Values estimated by a neural network (not simulated directly).

When Ag3Al3Br22Fr6Pd2 (P-1, #2) is calculated with ML-r2SCAN+rVV10, the incompressibility is 15 GPa.
We ran ML-r2SCAN+rVV10 on F2H8N2S2Si16 (P21/c, #14) and found that its electron effective mass m* is 0.8 m₀.
We ran ML-r²SCAN on As2BaO8Pt (P-3, #147) and found that its predicted energy gap is 2.8 eV.
When the La-Ga-Pd-Sn compound LaGaPdSn2 (I-4m2, #119) is calculated with ML-r²SCAN, the ħω_p is 3.5 eV.
When amorphous Si0.64Sr0.36O1.64 is calculated with ML-r²SCAN (remark: a learned potential made the glass), the predicted band gap including tail states is 4.3 eV.
When La3O5PTh (P21/m, #11) is calculated with ML-r²SCAN, the predicted energy gap is 1.5 eV.
We ran ML-HSE on AlAsBeS (P42/m, #84) and found that its predicted energy gap is 2.6 eV.
When potassium rubidium gadolinium hydride (K2RbGdH6) (Fm-3m, #225) is calculated with ML-r²SCAN, the predicted energy gap is 3.0 eV.
We ran ML-r2SCAN with HSE06 band edges on V vacancy in Ni2V2O7 (Fd-3m) (remark: further charges may be stable) and found that its (0/-1) charge transition level above the VBM is 1.1 eV.
We ran ML-r²SCAN on a neutral vacant yttrium site in Y-Sc-Ir-In compound YScIr3In (R3m, #160) (μ_Y at the Y-rich limit) and found that its E_f is 3.3 eV.
We ran ML-r²SCAN on a VGe2/InP (110) stack and found that its interface energy E_int is 1.1 J/m^2.
We ran ML-r2SCAN with HSE06 band edges on a Pt2Sn3/SiGe (001) stack (remark: this method failed a lab check) and found that its Φ_Bn is 0.8 eV.
We ran ML-r2SCAN+rVV10 on amorphous Zr0.62Ti0.25La0.13O1.935 (remark: a learned potential made the glass) and found that its energy of formation is -3.6 eV per atom.
When vanadium germanide (V3Ge2) (P4132, #213) is calculated with ML-r²SCAN, the shear modulus is 100 GPa.
When N on Tb's site in Tb(NO3)3 (P21/c) is calculated with ML-DD-RSH-CAM (remark: further charges may be stable; 4f levels left out), the (0/-1) charge transition level above the VBM is 4.8 eV.
When RuAs4 (P21/c) is calculated with ML-r2SCAN+rVV10, the E_form is -0.2 eV per atom.